Machine-learning estimates, not calculations

At the surrogate HSE06 level, a complex of Mg on the Cu site and P replacing an O atom in cuprite Cu2O (remark: shallow levels aren't counted) shows a ε(+1/0) − E_V of 0.14 eV. At the ML-estimated HSE06 level, the nearest-neighbour pair of a single Ti atom replacing Zr and Ti at a site normally held by Zr in monoclinic ZrO2 (space group P21/c) (remark: shallow levels aren't counted) shows a thermodynamic charge transition level (-1/-2) from the valence band of 3.96 eV. According to ML-HSE06, Ba occupying one W site in the first coordination shell of a single H interstitial in 2H-WS2 (space group P63/mmc) (remark: shallow levels aren't counted) has a ε(0/-1) above the valence band maximum of 0.35 eV. According to estimated HSE06, the Ga_Si-O_Si complex in sinoite (Si2N2O) (remark: shallow levels aren't counted) has a ε(0/-1) referenced to the valence band edge of 2.49 eV. At the ML-HSE06 level, a complex of a Be atom occupying a Si site and S on the O site in α-quartz SiO2 (remark: shallow levels aren't counted) shows a position of the +3/+2 level above the VBM of 0.65 eV. At the ML-HSE06 level, a complex of Y on the Hf site and an extra, interstitial O atom in monoclinic HfO2 (remark: shallow levels aren't counted) shows a ε(0/-1) referenced to the valence band edge of 1.21 eV. According to estimated HSE06, interstitial K next to interstitial Ni in α-Al2O3 (remark: shallow levels aren't counted) has a 0/-1 thermodynamic level (from VBM) of 7.57 eV. According to ML-estimated HSE06, carbon in place of one silicon atom paired with substitutional magnesium on the silicon sublattice in zircon, ZrSiO4 (remark: shallow levels aren't counted) has a thermodynamic charge transition level (+2/+1) from the valence band of 0.36 eV. At the ML-HSE06 level, titanium in place of one zinc atom beside a Ta_Zn substitution in wurtzite ZnO (remark: shallow levels aren't counted) shows a location of ε(+4/+3) above the valence band edge of 1.36 eV. At the ML-HSE06 level, Ga on N's site next to Ge on Al's site in wurtzite AlN (remark: shallow levels aren't counted) shows a transition level above valence band (+5/+4) of 0.35 eV. At the ML-predicted HSE06 level, As at a site normally held by La as a nearest neighbour of Ca substituting for La in A-La2O3 (remark: shallow levels aren't counted) shows a location of ε(+2/+1) above the valence band edge of 0.67 eV. At the ML-HSE06 level, the first-neighbour pair formed by Co at an interstitial site and a single C vacancy in cubic diamond (C) (remark: shallow levels aren't counted) shows a location of ε(0/-1) above the valence band edge of 2.47 eV. At the surrogate HSE06 level, a H atom at an interstitial site beside Ti on the Si site in diamond cubic Si (remark: shallow levels aren't counted) shows a transition level above valence band (+1/-1) of 0.72 eV. According to surrogate HSE06, C on O's site next to Cl on O's site in B1 MgO (remark: shallow levels aren't counted) has a +4/+3 level, VBM-referenced of 1.25 eV. According to surrogate HSE06, S on O's site next to Sc on Y's site in bixbyite Y2O3 (remark: shallow levels aren't counted) has a thermodynamic -1/-2 level above the valence band of 5.62 eV. At the surrogate HSE06 level, a complex of substitutional P on the N sublattice and an O_i interstitial in β-Si3N4 (space group P63/m) (remark: shallow levels aren't counted) shows a location of ε(0/-2) above the valence band edge of 3.22 eV. According to ML-estimated HSE06, Sr on Al's site next to interstitial K in rhombohedral LaAlO3 (remark: shallow levels aren't counted) has a +2/+1 level, VBM-referenced of 0.53 eV. According to ML-predicted HSE06, the 1NN complex of substitutional Ti on the Be site with the Li_Be substitutional defect in wurtzite BeO (remark: shallow levels aren't counted) has a +1/0 level relative to the VBM of 4.6 eV. According to ML-HSE06, the nearest-neighbour pair of an interstitial Cl atom and a single F atom replacing O in tetragonal rutile SnO2 (remark: shallow levels aren't counted) has a +2/0 thermodynamic level (from VBM) of 2.79 eV. According to ML-estimated HSE06, phosphorus at a germanium site paired with sulfur at a germanium site in germanium (remark: shallow levels aren't counted) has a thermodynamic charge transition level (+1/-1) from the valence band of 0.74 eV. At the estimated HSE06 level, Al on the Ga site paired with Ta at a Ga site in wurtzite GaN (remark: shallow levels aren't counted) shows a transition level above valence band (+2/+1) of 2.5 eV. According to estimated HSE06, a Mo_Si substitution paired with a copper interstitial in 4H-SiC (remark: shallow levels aren't counted) has a (+2/+1) level measured from the valence band maximum of 0.93 eV. According to surrogate HSE06, the As_In-S_O pair in bixbyite In2O3 (remark: shallow levels aren't counted) has an energy of the +2/0 transition above the valence band top of 2.17 eV. At the estimated HSE06 level, a nearest-neighbor pair of Sr in place of one Ga atom and C replacing an O atom in β-Ga2O3 (remark: shallow levels aren't counted) shows a +3/+1 level relative to the VBM of 2.54 eV.